Values estimated by a neural network for known or invented materials:

With ML-r2SCAN+rVV10, we obtain for non-crystalline Ag0.15As0.27Se0.58 (remark: a learned potential made the glass) a formation energy of 0.0 eV/atom.
Calculations on non-crystalline BSiCaOxNy (B:Si:Ca = 44:35:21, O:N = 87:13) with ML-r2SCAN+rVV10 (remark: a learned potential made the glass) yield a formation energy of -2.6 eV/atom.
With ML-r2SCAN+rVV10, we obtain for non-crystalline Nb0.62Ta0.34Si0.04O2.48 (remark: a learned potential made the glass) a formation energy of -2.9 eV/atom.
With ML-r2SCAN+rVV10, we obtain for amorphous Ni68C14La7N11 at 2.721 g/cm³ (remark: a learned potential made the glass) a formation energy of 0.1 eV/atom.
With ML-r2SCAN+rVV10, we obtain for amorphous Sn25Zn62Se13 (remark: a learned potential made the glass) a formation energy of 0.0 eV/atom.
Calculations on non-crystalline Ge0.2Si0.24Te0.28Se0.28 with ML-r2SCAN+rVV10 (remark: a learned potential made the glass) yield a formation energy of -0.1 eV/atom.
Calculations on amorphous Cr70Mg30 oxide with ML-r2SCAN+rVV10 (remark: a learned potential made the glass) yield a formation energy of -2.3 eV/atom.
Calculations on non-crystalline HfSiAlOxNy (Hf:Si:Al = 62:22:16, O:N = 86:14) with ML-r2SCAN+rVV10 (remark: a learned potential made the glass) yield a formation energy of -3.2 eV/atom.
With ML-r2SCAN+rVV10, we obtain for non-crystalline SiYBCaOxNy (Si:Y:B:Ca = 65:22:7:6, O:N = 75:25) (remark: a learned potential made the glass) a formation energy of -2.7 eV/atom.
Calculations on non-crystalline Sn0.87Zn0.13O1.87 with ML-r2SCAN+rVV10 (remark: a learned potential made the glass) yield a formation energy of -1.7 eV/atom.
Calculations on non-crystalline Hf0.63B0.37O1.815 with ML-r2SCAN+rVV10 (remark: a learned potential made the glass) yield a formation energy of -3.3 eV/atom.
With ML-r2SCAN+rVV10, we obtain for non-crystalline BSiOxNy (B:Si = 55:45, O:N = 61:39) (remark: a learned potential made the glass) a formation energy of -2.0 eV/atom.
With ML-r2SCAN+rVV10, we obtain for non-crystalline B0.6Al0.32Ta0.08O1.58 (remark: a learned potential made the glass) a formation energy of -2.8 eV/atom.
With ML-r2SCAN+rVV10, we obtain for non-crystalline Pb0.36Si0.36Ba0.18Te0.1O1.46 (remark: a learned potential made the glass) a formation energy of -2.4 eV/atom.
With ML-r2SCAN+rVV10, we obtain for non-crystalline Hf0.57Y0.22Al0.21O1.785 (remark: a learned potential made the glass) a formation energy of -3.7 eV/atom.
With ML-r2SCAN+rVV10, we obtain for non-crystalline AlHfLaOxNy (Al:Hf:La = 70:18:12, O:N = 77:23) (remark: a learned potential made the glass) a formation energy of -2.9 eV/atom.
With ML-r2SCAN+rVV10, we obtain for amorphous Ge22Sb5Te43Se30 (remark: a learned potential made the glass) a formation energy of 0.0 eV/atom.
With ML-r2SCAN+rVV10, we obtain for amorphous Hf46Nb34Ga20 oxide (remark: a learned potential made the glass) a formation energy of -3.1 eV/atom.
With ML-r2SCAN+rVV10, we obtain for non-crystalline As0.18Sb0.16Se0.48S0.18 (remark: a learned potential made the glass) a formation energy of -0.1 eV/atom.
With ML-r2SCAN+rVV10, we obtain for amorphous Ge22P10Zr68 (remark: a learned potential made the glass) a formation energy of -0.7 eV/atom.
Calculations on non-crystalline ZrOxNy (O:N = 67:33) with ML-r2SCAN+rVV10 (remark: a learned potential made the glass) yield a formation energy of -2.9 eV/atom.
Calculations on non-crystalline Ga0.05As0.24S0.71 with ML-r2SCAN+rVV10 (remark: a learned potential made the glass) yield a formation energy of -0.1 eV/atom.
With ML-r2SCAN+rVV10, we obtain for non-crystalline HfAlZrOxNy (Hf:Al:Zr = 43:32:25, O:N = 94:6) (remark: a learned potential made the glass) a formation energy of -3.4 eV/atom.
With ML-r2SCAN+rVV10, we obtain for non-crystalline Zn0.54Ga0.39In0.07O1.23 (remark: a learned potential made the glass) a formation energy of -1.8 eV/atom.
With ML-r2SCAN+rVV10, we obtain for non-crystalline Te0.6Zr0.4O2 (remark: a learned potential made the glass) a formation energy of -2.1 eV/atom.
With ML-r2SCAN+rVV10, we obtain for amorphous Sn51Zn24Si13In12 oxide (remark: a learned potential made the glass) a formation energy of -1.9 eV/atom.
Calculations on amorphous Sb78Zr12Sr10 oxynitride with 34% N with ML-r2SCAN+rVV10 (remark: a learned potential made the glass) yield a formation energy of -1.5 eV/atom.
With ML-DFT-r2SCAN, we obtain for a-Fe0.62W0.09B0.29 (remark: a learned potential made the glass) a formation energy of 0.0 eV/atom.
Calculations on amorphous Hf41Cr26Mg24Si9 oxynitride with 23% N with ML-r2SCAN+rVV10 (remark: a learned potential made the glass) yield a formation energy of -2.8 eV/atom.
Calculations on amorphous Fe71Co11B12Si6 with ML-DFT-r2SCAN (remark: a learned potential made the glass) yield a formation energy of 0.0 eV/atom.
With ML-r2SCAN+rVV10, we obtain for amorphous Ge54Ga12Sb16Se18 (remark: a learned potential made the glass) a formation energy of 0.0 eV/atom.
Calculations on non-crystalline Si0.57Te0.06Se0.37 with ML-r2SCAN+rVV10 (remark: a learned potential made the glass) yield a formation energy of -0.1 eV/atom.